Predictions of a model fitted to DFT for real and hypothetical materials:

Pmmn Cu3Al(001) on a P-4m2 InGaSb2(100) [zincblende (110)] substrate | ML-r2SCAN+rVV10 (remark: this method failed a lab check) | work of separation: 1.33 J/m²
Bi2TeSI2 (space group Pm) | ML-r2SCAN+rVV10 | formation energy: -0.44 eV per atom